Estimated by a model fitted to DFT

Compound & Symmetry & System & Functional & Remark & Result \\
\hline
MgO & Fm-3m & As on Mg's site next to Sr on Mg's site & ML-estimated HSE06 & shallow levels aren't counted & (-/+) thermodynamic transition level above the valence band edge 4.82 eV \\
2H-aluminium nitride & - & pair made of a chlorine interstitial defect and a chlorine interstitial defect (Clᵢ–Clᵢ) & estimated HSE06 & shallow levels aren't counted & (2-/0) thermodynamic transition level above the valence band edge 3.93 eV \\
rutile SnO2 & P42/mnm & C on Sn's site next to Ga on Sn's site & ML-predicted HSE06 & shallow levels aren't counted & (0/+) thermodynamic transition level above the valence band edge 0.66 eV \\
quartz (silicon(IV) oxide) & P3₂21 & pair made of a potassium interstitial defect and scandium at the silicon position (Kᵢ–Sc_Si) & estimated HSE06 & shallow levels aren't counted & (0/+) thermodynamic transition level above the valence band edge 0.81 eV \\
zinc-blende gallium monoarsenide & - & pair made of selenium at the arsenic position and oxygen at the arsenic position (Se_As–O_As) & ML-estimated HSE06 & shallow levels aren't counted & (0/2+) thermodynamic transition level above the valence band edge 0.54 eV \\
alpha-Al2O3 & R-3c & W on Al's site next to a vacancy of Al & ML-HSE06 & shallow levels aren't counted & acceptor ionization energy (-/0) 3.56 eV \\
4H-carborundum & - & pair made of nitrogen at the silicon position and magnesium at the silicon position (N_Si–Mg_Si) & estimated HSE06 & shallow levels aren't counted & acceptor ionization energy (-/0) 0.83 eV \\
sinoite (disilicon dinitride oxide) & - & pair made of a chromium interstitial defect and carbon at the nitrogen position (Crᵢ–C_N) & ML-estimated HSE06 & shallow levels aren't counted & (0/+) thermodynamic transition level above the valence band edge 2.6 eV \\
hexagonal germanium oxide & - & pair made of tungsten at the germanium position and potassium at the germanium position (W_Ge–K_Ge) & surrogate HSE06 & shallow levels aren't counted & acceptor ionization energy (-/0) 2.54 eV \\
zincite (zinc monoxide) & - & pair made of phosphorus at the oxygen position and bromine at the oxygen position (P_O–Br_O) & surrogate HSE06 & shallow levels aren't counted & (+/2+) thermodynamic transition level above the valence band edge 0.69 eV \\
BN & F-43m & Na on B's site next to Zr on B's site & ML-estimated HSE06 & shallow levels aren't counted & (0/+) thermodynamic transition level above the valence band edge 1.19 eV \\
m-hafnium dioxide & - & pair made of a vanadium interstitial defect and strontium at the hafnium position & ML-HSE06 & shallow levels aren't counted & acceptor ionization energy (-/0) 3.75 eV \\
c-indium sesquioxide & - & pair made of yttrium at the indium position and carbon at the indium position (Y_In–C_In) & ML-predicted HSE06 & shallow levels aren't counted & (+/2+) thermodynamic transition level above the valence band edge 0.52 eV \\
β-trisilicon tetranitride & P6₃/m & pair made of a hydrogen interstitial defect and arsenic at the silicon position (Hᵢ–As_Si) & surrogate HSE06 & shallow levels aren't counted & (2-/0) thermodynamic transition level above the valence band edge 4.17 eV \\
wurtzite gallium mononitride & P6₃mc & pair made of tungsten at the gallium position and indium at the gallium position (W_Ga–In_Ga) & ML-estimated HSE06 & shallow levels aren't counted & (+/2+) thermodynamic transition level above the valence band edge 1.89 eV \\
β-gallia & C2/m & pair made of a gallium vacancy defect and lithium at the gallium position (v_Ga–Li_Ga) & estimated HSE06 & shallow levels aren't counted & (4-/3-) thermodynamic transition level above the valence band edge 2.63 eV \\
hafnium zirconate & Pc & pair made of lithium at the hafnium position and aluminum at the hafnium position (Li_Hf–Al_Hf), alloy in an ordered configuration & ML-HSE06 & shallow levels aren't counted & (2-/-) thermodynamic transition level above the valence band edge 1.43 eV \\
zinc-blende cadmium(II) telluride & - & pair made of antimony at the cadmium position and chlorine at the tellurium position (Sb_Cd–Cl_Te) & ML-predicted HSE06 & shallow levels aren't counted & (0/2+) thermodynamic transition level above the valence band edge 1.33 eV \\
diamond-cubic germanium & Fd-3m & pair made of a hydrogen interstitial defect and titanium at a substitutional site (Hᵢ–Ti_Ge) & ML-estimated HSE06 & shallow levels aren't counted & (-/+) thermodynamic transition level above the valence band edge 0.36 eV \\
zirconium(IV) silicate & I4₁/amd & pair made of tantalum at the zirconium position and potassium at the silicon position (Ta_Zr–K_Si) & ML-HSE06 & shallow levels aren't counted & (3-/2-) thermodynamic transition level above the valence band edge 6.07 eV \\
2H-MoS2 & P63/mmc & Hf on Mo's site next to interstitial F & surrogate HSE06 & shallow levels aren't counted & (2-/-) thermodynamic transition level above the valence band edge 0.67 eV \\
monoclinic ZrO2 & P21/c & I on O's site next to interstitial N & surrogate HSE06 & shallow levels aren't counted & (4+/6+) thermodynamic transition level above the valence band edge 0.36 eV \\
ZB indium monophosphide & - & pair made of selenium at the phosphorus position and silver at the indium position (Se_P–Ag_In) & ML-HSE06 & shallow levels aren't counted & acceptor ionization energy (-/0) 0.26 eV \\
diamond (carbon) & - & pair made of a chlorine interstitial defect and a chlorine interstitial defect (Clᵢ–Clᵢ) & ML-HSE06 & shallow levels aren't counted & (2-/-) thermodynamic transition level above the valence band edge 5.26 eV \\